Properties predicted by machine learning for known or invented materials (not first-principles results).

[ML-HSE06] H6Pu2O7 [P-1]: predicted band-gap energy (incl. SOC) = 2.82 eV
[ML-r2SCAN] MoRe2C [P-3m1, No. 164]: Debye sound velocity vD = 3.86 km s⁻¹
[ML-r2SCAN] BaPd6La4 [P4/mmm, No. 123]: interband imaginary permittivity ε″ at 5 eV = 7.76
[ML-r2SCAN] Ca7HfTa14O44 [Pmma], (201) surface: height of occupied surface states above the valence-band maximum (VBM) = 0.536 eV